# Machine-learning estimates for materials that may not exist

We ran ML-r²SCAN on ZnCa5 (space group P4/mmm, #123) and found that its formation energy is -0.1 eV/atom.
When a (10-10) slab of Al5Rh2 (space group P63/mmc, #194) is calculated with ML-r2SCAN+rVV10, the work function is 4.4 eV.
We ran ML-r2SCAN+rVV10 on P-6m2 TaN(10-10) on F-43m ZnTe(111)B, fit 2 (remark: this method failed a lab check) and found that its work of separation is 0.6 J/m².
When Ta3Pa3Nd4Pm2O24 (space group P4mm, #99) is calculated with ML-r²SCAN, the shear modulus is 78 GPa.
When Ca2Zr7Sc7Cu7Ag10 (space group Pmmm) is calculated with ML-r²SCAN, the formation energy is -0.2 eV/atom.
When GdKO2 (space group Pnma, #62) is calculated with ML-r2SCAN+rVV10, the estimated band gap is 4.0 eV.
We ran ML-r²SCAN on MgCa4 (space group I4/mmm, #139) and found that its formation energy is 0.0 eV/atom.
We ran ML-r2SCAN and r2SCAN+rVV10 on Sc7YTe2S10 (space group C2/m, #12) and found that its electronic permittivity is 7.4.
We ran ML-r²SCAN on KAcMnC6N6 (space group P-31c, #163) and found that its electronic permittivity is 2.9.
When a Pd3Sn(111)/NdCuS2(110) junction is calculated with ML-r2SCAN+rVV10 (remark: this method failed a lab check), the work of separation is 1.2 J/m².
When amorphous Zn14.1W10.1Ga9.4Si2.5O63.8 is calculated with ML-r2SCAN+rVV10 (remark: a learned potential made the glass), the formation energy is -2.0 eV/atom.
We ran ML-r²SCAN on Cd3LiCsO4 (space group Cm, #8) and found that its bulk modulus is 69 GPa.
When Ag(111) on CaTiO3(100) (orthorhombic perovskite structure) is calculated with ML-r2SCAN+rVV10 (remark: this method failed a lab check), the work of separation is 0.7 J/m².
When Yb3Ge5/GaN(000-1) is calculated with ML-r²SCAN, the interface energy is 1.5 J/m².
When the (010) surface of LaAl3CrSi2 (space group P2) is calculated with ML-r²SCAN, the work function is 4.0 eV.
When hexagonal C(0001)/CaO(100) is calculated with ML-r2SCAN+rVV10 with HSE06 band edges (remark: this method failed a lab check), the electron barrier is 4.4 eV.
When La2YSbO7 (space group Imma) is calculated with ML-HSE, the estimated band gap is 4.5 eV.
We ran ML-HSE on amorphous silicon-antimony-tellurium-selenium (13 at.% Si, 5 at.% Sb, 41 at.% Te and 41 at.% Se) (remark: a learned potential made the glass) and found that its estimated gap without tail states is 1.7 eV.
We ran ML-r²SCAN on the (110) surface of Sc3SbS3 (space group Pm-3m) and found that its surface energy is 0.7 J/m2.
We ran ML-r²SCAN on Ag2Ga5Zn3Be25 (space group R3, #146) and found that its bulk modulus is 111 GPa.
When a neutral Sn vacancy (V_Sn) in Sn2PbO4 (space group I41/amd, #141) (Sn-rich regime) is calculated with ML-r2SCAN+U, the formation energy is 3.5 eV.
We ran ML-HSE on a native Sn interstitial (Sn_i) in Sn4CdCa3N8 (space group Pmn21, #31) (remark: further charges may be stable) and found that its transition level above valence band (+1/0) is 1.8 eV.
When a (02-21) slab of Nd3AsTe3 (space group R3c, #161) is calculated with ML-r2SCAN+rVV10 (remark: 4f levels left out), the ionization energy is 4.7 eV.
We ran ML-r2SCAN+rVV10 on AlFrTe2 (space group C2/c, #15) (remark: without LO-TO splitting) and found that its highest zone-center phonon frequency is 363 cm-1.
When CuInSe2(110) deposited on YPtSb(110) is calculated with ML-r2SCAN+rVV10 with HSE06 band edges, the valence offset (film less substrate) is -1.0 eV.
When Pd3Sr2As2 (space group C2/m, #12) is calculated with ML-r²SCAN, the estimated band gap is 0.0 eV.
We ran ML-HSE06 on a learned potential's paths on migration of the Be vacancy in chalcopyrite BeGeAs2 (ion charge: 3, path: the easiest) and found that its migration barrier is 2.0 eV.
We ran ML-HSEsol on InZnAgTe3 (space group Cm, #8) and found that its estimated band gap is 1.0 eV.
We ran ML-r2SCAN with HSE06 band edges on MoP/AlN(0001) (remark: this method failed a lab check) and found that its electron barrier is 2.2 eV.
We ran ML-r²SCAN on a neutral Gd vacancy in Gd3Ga5O12 (space group Ia-3d) (Gd-rich) and found that its formation energy is 14.9 eV.
We ran ML-r2SCAN+rVV10 and HSE06 on Ga4SiGeS10 (space group Amm2, #38) and found that its electronic permittivity is 5.0.
We ran ML-r2SCAN+rVV10 with HSE06 band edges on the V(110)/rutile-type SnO2(110) interface and found that its electron barrier is -0.5 eV.